| Formula | Symmetry | Case | Method | Result |
|---|---|---|---|---|
| TiNb<sub>2</sub>In | No. 123 | - | ML-HSE | estimated bandgap 0.00 eV |
| K<sub>2</sub>ZnSiO<sub>4</sub> | No. 29 | - | ML-r²SCAN | electron effective mass 0.45 m_0 |
| Ti3NbS8 | R-3m | - | ML-r²SCAN+rVV10 | estimated bandgap 0.00 eV |
| Sr<sub>2</sub>Cu<sub>3</sub>Ge | No. 69 | neutral Ge vacancy (V<sub>Ge</sub>), Ge-rich | ML-r²SCAN | energy of formation 1.99 eV |